Estimates, from a fitted model

For each compound: ML-estimated Debye temperature [K]; ML-estimated shear modulus [GPa]; ML-estimated thermal conductivity [W/m·K]; ML-estimated heat of formation [eV/atom]
Be13Pr (No. 226) is 889 120 43.1 -0.15
Y2MgRhO6 is 487 69 3.79 -2.87
CuIr2Te3.95S0.05 is 161 25 3.77 -0.28
Ta0.95Pt0.05C is 552 200 33.0 -0.69
La2Ni9Sn (No. 191) is 331 54 14.4 -0.32
ErSr2 is 146 8 7.2 0.04
Ta0.5Ti1.5AlC is 614 120 32.4 -0.73
Sc5In4Ir2 (No. 55) is 278 48 17.5 -0.77